Formula, Functional, Remark, Result
"GeSn (Sn content 12.5%)/Zn0.875Cd0.125S0.1875Se0.8125 heterostructure, coherently strained to (001)-oriented ZnSe", ML-HSE06+SOC, this method failed a lab check, ΔE_c (Zn0.875Cd0.125S0.1875Se0.8125 relative to Ge0.875Sn0.125) 0.12 eV
"In0.375Ga0.625As0.8125Sb0.1875/InAlP (In content 68.75%) heterostructure, coherently strained to (001)-oriented InP", ML-HSE06+SOC, this method failed a lab check, ΔE_c (In0.6875Al0.3125P relative to In0.375Ga0.625As0.8125Sb0.1875) 0.65 eV
"GaAsSb (Sb content 37.5%)/InAs heterostructure, coherently strained to (001)-oriented GaAs", ML-HSE06+SOC, this method failed a lab check, ΔE_c (InAs relative to GaAs0.625Sb0.375) -0.69 eV
"InAlAs (In content 50%)/InGaAs (In content 87.5%) heterostructure, coherently strained to (001)-oriented In0.875Ga0.125As", ML-HSE06+SOC, this method failed a lab check, ΔE_c (In0.875Ga0.125As relative to In0.5Al0.5As) -0.64 eV
GaP/AlAs0.0625P0.9375 on InP(001), ML-HSE06+SOC, this method failed a lab check, ΔE_c (AlAs0.0625P0.9375 relative to GaP) -0.09 eV
GaN/In0.0625Ga0.9375N on AlN(0001), ML-HSE06+SOC, this method failed a lab check, ΔE_c (In0.0625Ga0.9375N relative to GaN) -0.21 eV
"In0.375Ga0.625As0.0625Sb0.9375/AlAsSb (Sb content 87.5%) heterostructure, coherently strained to (001)-oriented Al0.0625Ga0.9375Sb", ML-HSE06+SOC, this method failed a lab check, ΔE_c (AlAs0.125Sb0.875 relative to In0.375Ga0.625As0.0625Sb0.9375) 0.61 eV
"InGaP (In content 68.75%)/In0.125Ga0.875As0.25P0.75 heterostructure, coherently strained to (001)-oriented GaAs0.9375P0.0625", ML-HSE06+SOC, this method failed a lab check, ΔE_c (In0.125Ga0.875As0.25P0.75 relative to In0.6875Ga0.3125P) 0.26 eV